Estimates for ideal, clean interfaces

Q: What does surrogate r2SCAN+rVV10 give for TaSi2(10-11) [P6422]/BaTe(100) [Fm-3m] (remark: this method failed a lab check: work of separation)?
A: The ideal work of separation is 0.67 J/m^2.

Q: What does surrogate r2SCAN+rVV10 give for Bi2OS2(001) [P4/nmm]/Nd2O2Se(01-11) [P-3m1]?
A: The ideal work of separation is 0.69 J/m^2.

Task: estimate the surrogate r2SCAN+rVV10 result for P63/mmc TiSe(10-10) on Fm-3m SrTe(100) (remark: this method failed a lab check: work of separation).
Answer: ideal work of separation 0.32 J/m^2

Q: What does surrogate r2SCAN+rVV10 give for a V(110)/B-ended YB2(0001) stack (remark: this method has passed no lab check, and failed one on pairs that react)?
A: The ideal work of separation is 7.02 J/m^2.

Q: What does surrogate r2SCAN+rVV10 give for Na(100) [Im-3m]/PdTe(10-10) [P63/mmc]?
A: The ideal work of separation is 1.38 J/m^2.

Q: What does surrogate r2SCAN+rVV10 give for CuGaS2(110) [I-42d]/GdAlO3(001) [Pnma]?
A: The ideal work of separation is 1.44 J/m^2.

Task: estimate the surrogate r2SCAN+rVV10 result for Pt(100) [Fm-3m]/Nb2Se(100) [C2/m].
Answer: ideal work of separation 3.63 J/m^2

Task: estimate the surrogate r2SCAN+rVV10 result for P63/mmc Ti2InN(0001) on Pnnm CaBr2(110) (remark: this method failed a lab check: work of separation).
Answer: ideal work of separation 0.87 J/m^2

Q: What does surrogate r2SCAN+rVV10 give for YGe3(021) [Cmcm]/CaF2(110) [Fm-3m] (remark: this method failed a lab check: work of separation)?
A: The ideal work of separation is 0.4 J/m^2.

Q: What does surrogate r2SCAN+rVV10 give for TiSi2(001) [Fddd]/Bi2Te2S(0001) [R-3m] (remark: this method failed a lab check: work of separation)?
A: The ideal work of separation is 0.7 J/m^2.

Q: What does surrogate r2SCAN+rVV10 give for BaCl2(100) [Pnma]/SiO2(001) [I-42d]?
A: The ideal work of separation is 1.53 J/m^2.

Task: estimate the surrogate r2SCAN+rVV10 result for Ru2Si(001) [Pnma]/NiGe(101) [Pnma].
Answer: ideal work of separation 3.45 J/m^2